Neural-network predictions.

Formula  Symmetry  Theory  Maximum phonon frequency [1/cm]
orthorhombic Na$_{5}$S$_{5}$H  Pmn2$_{1}$, orthorhombic  ML-r²SCAN  2211
triclinic Ca$_{16}$ZrGe$_{15}$O$_{48}$  P-1, triclinic  ML-r²SCAN  809
orthorhombic BaSiTeSe$_{6}$  Pnma, orthorhombic  ML-r²SCAN  460
Cu2Ce8PbO20  I4_1/a, No. 88  ML-r²SCAN  649
trigonal Mn$_{2}$GaCrO$_{4}$  P-3m1, trigonal  ML-r2SCAN+U  661
orthorhombic Ba$_{2}$PbO$_{4}$  Pbam, orthorhombic  ML-r²SCAN  518
orthorhombic Cs$_{2}$KCoF$_{6}$  Immm, orthorhombic  ML-r2SCAN+U+rVV10  540
Ca5CoO6  P21/c  ML-r2SCAN+U  575
MgB12H12  C2/c  ML-r²SCAN  2780
monoclinic ErCl$_{3}$  C2/m, monoclinic  ML-r2SCAN+rVV10  302
tetragonal Rb$_{3}$FeBr$_{5}$  I4/mcm, tetragonal  ML-r2SCAN+U+rVV10  261
tetragonal NiHfAs  P4/nmm, tetragonal  ML-r²SCAN  263
rhombohedral BaC$_{2}$O$_{2}$N$_{2}$  R-3c, rhombohedral  ML-r²SCAN  1668
monoclinic CeSn$_{7}$O$_{16}$  C2, monoclinic  ML-r²SCAN  744
tetragonal CaLa$_{2}$Mg$_{2}$F$_{12}$  I-4, tetragonal  ML-r²SCAN  543
hexagonal CoGaGe  P6$_{3}$/mmc, hexagonal  ML-r²SCAN  291
triclinic Na$_{3}$BiBa$_{2}$O$_{6}$  P-1, triclinic  ML-r²SCAN  577
rhombohedral Ba$_{4}$P$_{2}$HBr  R-3m, rhombohedral  ML-r²SCAN  626
monoclinic Ag$_{4}$SiS$_{4}$  C2, monoclinic  ML-r²SCAN  541
monoclinic Li$_{4}$In$_{2}$O$_{5}$  P2$_{1}$/c, monoclinic  ML-r2SCAN+U  706
tetragonal LaAgN$_{2}$  P4/nmm, tetragonal  ML-r2SCAN+rVV10  1150
KAcO2  I41/amd  ML-r²SCAN  468
Mg4P6N12S  I-43m  ML-r²SCAN  1190
BaNbF7  P21/m  ML-r2SCAN+rVV10  694
orthorhombic Ga$_{2}$SeO$_{5}$  Pnnm, orthorhombic  ML-r²SCAN  893
β-MgSO$_{4}$  -  ML-r²SCAN  1298
tetragonal Ca$_{3}$Pt$_{21}$N$_{8}$  P-42m, tetragonal  ML-r²SCAN  758
HgAl2S4  I-42m  ML-r2SCAN+rVV10  503
cubic Mn$_{15}$O$_{20}$Cl$_{6}$  Fm-3m, cubic  ML-r2SCAN+U  708
trigonal Cs$_{2}$MnF$_{6}$  P-3m1, trigonal  ML-r2SCAN+U  651
rhombohedral Ca$_{3}$ErRhO$_{6}$  R-3c, rhombohedral  ML-r²SCAN  638
monoclinic Ca$_{8}$ZrTiAs$_{8}$  C2/c, monoclinic  ML-r²SCAN  293